{"formula": "Cu5TeS3", "sg": "Pnnm", "xc": "ML-r2SCAN meta-GGA", "bulk modulus [GPa]": 78}
{"formula": "Sb4AsSe7", "sg": "P-3m1", "xc": "ML-r2SCAN meta-GGA", "bulk modulus [GPa]": 28.7}
{"formula": "RbSrAsS4", "sg": "Pnma", "xc": "ML-r²SCAN+rVV10", "bulk modulus [GPa]": 23.7}
{"formula": "Ge9Si", "sg": "R3m", "xc": "ML-r2SCAN meta-GGA", "bulk modulus [GPa]": 75}
{"formula": "Na2CrBi2S4O3", "sg": "R-3m", "xc": "ML-r2SCAN meta-GGA", "bulk modulus [GPa]": 52}
{"formula": "CaY2In3Se3", "sg": "I4/mmm", "xc": "ML-r2SCAN meta-GGA", "bulk modulus [GPa]": 57}
{"formula": "Ir4Pd6CdSi5", "sg": "P-3m1", "xc": "ML-DFT (PBEsol)", "bulk modulus [GPa]": 209}
{"formula": "Sr6Mg2As2Te5", "sg": "R-3m", "xc": "ML-r²SCAN+rVV10", "bulk modulus [GPa]": 40.3}
{"formula": "Na15Ta5Te8S12", "sg": "P213", "xc": "ML-r2SCAN meta-GGA", "bulk modulus [GPa]": 18.6}
{"formula": "Ba2SrTi3F18", "sg": "R-3", "xc": "ML-r²SCAN+rVV10", "bulk modulus [GPa]": 46.4}
{"formula": "Co7Pt3", "sg": "C2/m", "xc": "ML-r2SCAN meta-GGA", "bulk modulus [GPa]": 220}
{"formula": "YCu2In2", "sg": "P4/nmm", "xc": "ML-r2SCAN meta-GGA", "bulk modulus [GPa]": 87}
{"formula": "Ta2TiNb5Cr2W8", "sg": "P4/mmm", "xc": "ML-r2SCAN meta-GGA", "bulk modulus [GPa]": 239}
{"formula": "TiTa2W2B4N3", "sg": "P-6m2", "xc": "ML-r2SCAN meta-GGA", "bulk modulus [GPa]": 344}
{"formula": "Ti16V2SiGeB6", "sg": "P1", "xc": "ML-r2SCAN meta-GGA", "bulk modulus [GPa]": 155}
{"formula": "LaNi2P2", "sg": "P4/nmm", "xc": "ML-r2SCAN meta-GGA", "bulk modulus [GPa]": 139}
{"formula": "NH4VO2(HPO4)", "sg": "Pca21", "xc": "ML-r²SCAN+rVV10", "bulk modulus [GPa]": 39.6}
{"formula": "PdCu6Ga", "sg": "P4/mmm", "xc": "ML-r2SCAN meta-GGA", "bulk modulus [GPa]": 161}
{"formula": "gadolinium titanium niobate", "sg": "P1", "xc": "ML-r2SCAN meta-GGA", "bulk modulus [GPa]": 150}
{"formula": "Li3W4O4(PO4)5", "sg": "Pm", "xc": "ML-r²SCAN+U", "bulk modulus [GPa]": 62}
{"formula": "V2MnGa2", "sg": "C2/m", "xc": "ML-r2SCAN meta-GGA", "bulk modulus [GPa]": 107}
{"formula": "Ta14AlBi2PtW2", "sg": "Immm", "xc": "ML-DFT-LDA", "bulk modulus [GPa]": 178}
{"formula": "ThMo4Al2", "sg": "Pnnm", "xc": "ML-r2SCAN meta-GGA", "bulk modulus [GPa]": 159}
{"formula": "Ca2TiO4", "sg": "Fd-3m", "xc": "ML-r²SCAN+rVV10", "bulk modulus [GPa]": 133}